P₃Se₉₇ glass was studied in ML-r2SCAN with HSE06's shift (remark: a learned potential made the glass; this method failed a lab check), where its predicted Tauc optical gap equals 1.5 eV. Within ML-r2SCAN and HSE06, triclinic CeMgF₆ [P1̄, #2] is found to have an optical permittivity ε_opt of 2.3. the aluminum(111)/LuMg(110) interface was studied in ML-r2SCAN+rVV10 (remark: this method failed a lab check), where its separation work equals 2.3 J/m². Ga₀.₃₉Zr₀.₃₇Hf₀.₂₄O₀.₈₂₉N₀.₆₅₁ glass was studied in ML-r2SCAN+rVV10 (remark: a learned potential made the glass), where its formation energy E_f equals -2.3 eV/atom. Within ML-HSE06, an oxygen vacancy (V_O) in monoclinic Ba₂GeO₄ [P2₁/c, #14] (remark: further charges may be stable) is found to have a transition level ε(+1/0) measured from the VBM of 2.6 eV. triclinic AlMgNaS₃ [P1̄, #2] was studied in ML-r²SCAN, where its shear modulus μ equals 19 GPa. Within ML-r²SCAN, orthorhombic TiZnAsN [I2₁2₁2₁, #24] (calculated at 300 K) is found to have an isotopically pure κ_ph of 10 W/(m·K). orthorhombic GaRh₆Ti₅ [Immm, #71] was studied in ML-r²SCAN, where its predicted energy band gap equals 0.0 eV. PtTiO4 [Pnma] was studied in ML-r²SCAN, where its shear modulus μ equals 65 GPa. Within ML-r²SCAN, glassy Co₆₉Si₁₁B₂₀ (remark: a learned potential made the glass) is found to have a density ρ of 7.8 g/cm³. Within ML-r2SCAN+rVV10 with HSE06 band edges, O on P's site in CuIn3P2Te2 [P-4m2] (remark: further charges may be stable) is found to have a transition level ε(0/-1) measured from the VBM of 0.6 eV. the interface between ZrNi₃ and gallium arsenide (110) was studied in ML-r²SCAN, where its interfacial energy per unit area (γ_int) equals 0.8 J/m². (SnO₂)₀.₅₃₄(Ga₂O₃)₀.₁₃₆(ZnO)₀.₂₃₉(ZrO₂)₀.₀₉₁ glass was studied in ML-r2SCAN+rVV10 (remark: a learned potential made the glass), where its density ρ equals 6.1 g/cm³. The (121) surface of CoSc5S4 [I4/m] was studied in ML-PBEsol, where its γ_surf equals 0.9 J/m². Within ML-r²SCAN, glassy Al₆₂Nb₃₈ (remark: a learned potential made the glass) is found to have a density ρ of 5.3 g/cm³. Within ML-r²SCAN, the (100) surface of Hf4TaN5 [I4/m] is found to have a γ_surf of 2.1 J/m².